Surrogate-model predictions

{"formula": "β-gallium oxide", "sg": "C2/m", "case": "pair made of Cr at an interstitial site and a Ga vacancy defect (Crᵢ–v_Ga)", "xc": "surrogate HSE06", "complex binding energy (isolated defects minus complex) for v_Ga• + Crᵢ•• ⇌ (v_Ga-Crᵢ)••• [eV]": 3.18}
{"formula": "YAG", "sg": "Ia3̄d", "case": "Inᵢ diffusion, garnet, q = +1", "xc": "surrogate HSE06", "migration barrier [eV]": 0.73}
{"formula": "monoclinic zirconia", "sg": "P2₁/c", "case": "pair made of a Ge-on-Zr substitution and an Ag-on-Zr substitution (Ge_Zr–Ag_Zr)", "xc": "ML-HSE06", "remark": "shallow levels aren't counted", "acceptor level (0/1-) above E_v [eV]": 0.92}
{"formula": "aluminum nitride", "sg": "P6₃mc", "case": "interstitial vanadium diffusion, wurtzite, q = +3", "xc": "ML-r2SCAN", "migration barrier [eV]": 2.16}
{"formula": "wurtzite gallium nitride", "case": "pair made of F at an interstitial site and an As-on-N substitution (Fᵢ–As_N)", "xc": "ML-estimated HSE06", "complex binding energy (isolated defects minus complex) for As_N× + Fᵢ• ⇌ (As_N-Fᵢ)• [eV]": 1.21}
{"formula": "3C-silicon carbide", "case": "pair made of F at an interstitial site and a P-on-Si substitution (Fᵢ–P_Si)", "xc": "ML-HSE06", "complex binding energy (isolated defects minus complex) for P_Si• + Fᵢ′ ⇌ (P_Si-Fᵢ)× [eV]": 0.41}
{"formula": "zinc-blende InP", "sg": "F-43m", "case": "W on In's site next to interstitial Ni", "xc": "surrogate HSE06", "complex binding energy (isolated defects minus complex) for W_In• + Niᵢ× ⇌ (W_In-Niᵢ)• [eV]": 0.29}
{"formula": "wurtzite beryllium oxide", "case": "pair made of an In-on-Be substitution and a Cl-on-O substitution (In_Be–Cl_O)", "xc": "ML-estimated HSE06", "complex binding energy (isolated defects minus complex) for Cl_O′ + In_Be′′ ⇌ (Cl_O-In_Be)′′′ [eV]": 1.47}
{"formula": "Al2O3", "sg": "R-3c", "case": "Se migration by the interstitial mechanism, corundum, charge 0", "xc": "ML-estimated r2SCAN", "migration barrier [eV]": 1.61}
{"formula": "rutile germanium dioxide", "sg": "P4₂/mnm", "case": "pair made of an Y-on-Ge substitution and a La-on-Ge substitution (Y_Ge–La_Ge)", "xc": "surrogate HSE06", "remark": "shallow levels aren't counted", "double acceptor level (1-/2-) below E_c [eV]": 2.32}
{"formula": "hafnium silicate", "sg": "I4₁/amd", "case": "pair made of an Y-on-Hf substitution and a Mg-on-Si substitution (Y_Hf–Mg_Si)", "xc": "ML-predicted HSE06", "complex binding energy (isolated defects minus complex) for Mg_Si′′ + Y_Hf′ ⇌ (Mg_Si-Y_Hf)′′′ [eV]": -0.79}
{"formula": "zinc-blende SiGe", "sg": "F-43m", "case": "Ag on Si's site next to a vacancy of Si, an ordered alloy", "xc": "ML-estimated HSE06", "remark": "shallow levels aren't counted", "donor level (1+/0) above E_v [eV]": 0.1}
{"formula": "diamond cubic silicon", "sg": "Fd3̄m", "case": "pair made of a substitutional Br atom and a substitutional As atom (Br_Si–As_Si)", "xc": "ML-estimated HSE06", "remark": "shallow levels aren't counted", "double donor level (2+/1+) below E_c [eV]": 0.63}
{"formula": "zinc blende gallium antimonide", "case": "pair made of an In-on-Ga substitution and a Cl-on-Sb substitution (In_Ga–Cl_Sb)", "xc": "ML-estimated HSE06", "complex binding energy (isolated defects minus complex) for p-type limit, E_F = E_v [eV]": 0.28}
{"formula": "β-Si3N4", "sg": "P63/m", "case": "Cd on Si's site next to Te on N's site", "xc": "estimated HSE06", "remark": "shallow levels aren't counted", "donor level (1+/0) above E_v [eV]": 1.24}
{"formula": "2H-MoS2", "sg": "P63/mmc", "case": "P on S's site next to interstitial Na", "xc": "ML-HSE06", "complex binding energy (isolated defects minus complex) for P_S′ + Naᵢ• ⇌ (P_S-Naᵢ)× [eV]": 0.55}